| Crystal | Space group | Method | Remark | Result |
|---|---|---|---|---|
| Pd2Si(11−21)/La(111) interface | - | ML-r2SCAN+rVV10 | this method failed a lab check | work of separation 3.0 J m-2 |
| GaCu6Te8N | I4/mmm | ML-r2SCAN | - | B_0 61 GPa |
| monolayer phosphorene on Ir(111) | - | ML-r2SCAN+rVV10 | - | work of adhesion W_adh for rigid separation 3.4 J m-2 |
| CuZn on Ge(111) | - | ML-r2SCAN | - | interface energy per unit area 0.8 J m-2 |
| Pb2MgF6 | P4_2/ncm, no. 138 | ML-r2SCAN | - | m_e* 0.7 mₑ |
| Hf2Sc4Mn3Ga9 | R-3m, no. 166 | ML-r2SCAN | - | B_0 97 GPa |
| amorphous Fe-Cu-Ta alloy (20 at.% Cu and 5 at.% Ta, balance Fe) | - | ML-r2SCAN | a learned potential made the glass | mass density (ρ) 8.6 g/cc |
| (001)-oriented Tm2Co3Os surface | Amm2, no. 38 | ML-r2SCAN | - | workfunction 3.1 eV |
| bilayer PtO2I2 | - | ML-r2SCAN+rVV10 | this method failed a lab check | work of separation 0.31 J m-2 |
| bilayer HfNbS4 | - | ML-r2SCAN+rVV10 | this method failed a lab check | work of separation 0.33 J m-2 |
| YHf3N3 | P2_1/m, no. 11 | ML-r2SCAN | - | predicted E_gap 0.0 eV |
| BaF2(111)/Pb(111) interface | - | ML-r2SCAN+rVV10 with HSE06 band edges | - | n-type barrier height 3.4 eV |